Estimates only: a machine-learned model predicted what each named method would give, and no value below is a calculation or measurement. Some random noise has been added.

Here the segregation energy per atom (most stable interface position minus a position inside the semiconductor) for one Zr atom in an interstitial position placed at the Ir2Si-on-Ge(001) interface (remark: an idealized interface) is given by ML-estimated r2SCAN as about -3.7 eV.
For the Ni(001)/TiO2-ended cubic perovskite-type BaTiO3(001) interface with 8.8e14 atoms/cm² of S (remark: not checked against measurements), we find the ML-estimated r2SCAN interfacial work of separation (both surfaces relaxed, impurity retained by the one that binds it more strongly) to be 0.07 J/m2.
Evaluating the binding energy (energy released when two neutral defects form a neutral pair) for quartz-type GeO2 with substitutional C on the O site sitting right next to a single Ru interstitial with ML-estimated HSE06 gives 5.15 eV.
In this work, the pair binding energy (neutral charge states, negative if unbound) for the nearest-neighbour pair of a single Si vacancy and a single Se atom replacing O in HfSiO4 (I41/amd) at the ML-estimated HSE06 level is 7.2 eV.
The segregation energy (minimum dopant energy over interface sites minus its energy within the semiconductor) that ML-estimated r2SCAN assigns to the Se_Ge substitutional defect at the Ge(001) face beneath a layer of NiGe (remark: an idealized interface) is -2.2 eV.
